RbY4TaO9 (P21/m)
functional: ML-r²SCAN
E(VB) − E(VB−1): 0.005 eV

orthorhombic HfAg2CaF8 (Pmmm)
functional: ML-r²SCAN
E(VB) − E(VB−1): 0.008 eV

monoclinic CdSr9O10 (C2/m)
functional: ML-r²SCAN
E(VB) − E(VB−1): 0.001 eV

PaTi3ReSb3Pd4O24 (P1)
functional: ML-r²SCAN
E(VB) − E(VB−1): 0.178 eV

triclinic CsHoH2P2O8 (P-1)
functional: ML-r²SCAN
E(VB) − E(VB−1): 0.014 eV

monoclinic BiLaO3 (P21/m)
functional: ML-r2SCAN+rVV10
E(VB) − E(VB−1): 0.191 eV

monoclinic TlMn3Sr2ClO11 (P21/c)
functional: ML-r²SCAN
E(VB) − E(VB−1): 0.001 eV

monoclinic SrBaSeS (C2/m)
functional: ML-r²SCAN
E(VB) − E(VB−1): 0.002 eV

orthorhombic RbHClF (Ima2)
functional: ML-r²SCAN
E(VB) − E(VB−1): 0.016 eV

monoclinic C18H16Cl2N2O2 (P21)
functional: ML-r2SCAN+rVV10
E(VB) − E(VB−1): 0.001 eV

NaKBe2I6 (C2/c)
functional: ML-r2SCAN+rVV10
E(VB) − E(VB−1): 0.004 eV

trigonal BiB2O5H (P31)
functional: ML-r²SCAN
E(VB) − E(VB−1): 0.147 eV

trigonal TlTeF6 (P312)
functional: ML-r²SCAN
E(VB) − E(VB−1): 2.164 eV

K2TaF7 (P21/c)
functional: ML-r²SCAN
E(VB) − E(VB−1): 0.000 eV

SrCaTbBiO6 (P-1)
functional: ML-r2SCAN+rVV10
E(VB) − E(VB−1): 0.003 eV

KNaInSbTe2O11 (Amm2)
functional: ML-r²SCAN
E(VB) − E(VB−1): 0.072 eV

monoclinic Sr6Se5O (C2/m)
functional: ML-r2SCAN+rVV10
E(VB) − E(VB−1): 0.006 eV

monoclinic N13H12Cl2O5 (P21)
functional: ML-r2SCAN+rVV10
E(VB) − E(VB−1): 0.004 eV

triclinic WLiRbO4 (P-1)
functional: ML-r²SCAN
E(VB) − E(VB−1): 0.003 eV

orthorhombic AuAl4GdCaO10 (Imm2)
functional: ML-r²SCAN
E(VB) − E(VB−1): 0.134 eV

trigonal Ga2SiO5 (P321)
functional: ML-r²SCAN
E(VB) − E(VB−1): 0.002 eV

ZnCdHg3Ir6S14 (P63/mmc)
functional: ML-r²SCAN
E(VB) − E(VB−1): 0.003 eV

triclinic C24H32Y4O6 (P-1)
functional: ML-r2SCAN+rVV10
E(VB) − E(VB−1): 0.049 eV

tetragonal YAcI2Cl2F2 (I41/a)
functional: ML-r2SCAN+rVV10
E(VB) − E(VB−1): 0.005 eV

monoclinic Cs3Sb2PSe9 (C2/m)
functional: ML-r2SCAN+rVV10
E(VB) − E(VB−1): 0.017 eV

triclinic C3H6F3O3STe2 (P-1)
functional: ML-r2SCAN+rVV10
E(VB) − E(VB−1): 0.451 eV

Zn3ZrTi2N6 (C2/m)
functional: ML-r²SCAN
E(VB) − E(VB−1): 0.051 eV

cubic CsBC3BrF9 (P213)
functional: ML-r²SCAN
E(VB) − E(VB−1): 0.000 eV

orthorhombic BiMgCa2Sb (Cmc21)
functional: ML-r2SCAN+rVV10
E(VB) − E(VB−1): 0.194 eV

cubic Ca5Sr2S6Br2 (Pa-3)
functional: ML-r2SCAN+rVV10
E(VB) − E(VB−1): 0.000 eV

KAl3Cr2O8(OH)6 (R-3m)
functional: ML-r²SCAN
E(VB) − E(VB−1): 0.082 eV

Ac2CaN2I2 (I4/mmm)
functional: ML-r2SCAN+rVV10
E(VB) − E(VB−1): 0.209 eV